Approximate values from a learned model for possibly hypothetical materials (not calculations).

When YSc3Ag4S8 [P-1] is calculated with ML-r2SCAN and r2SCAN+rVV10, the ε∞ is 7.82.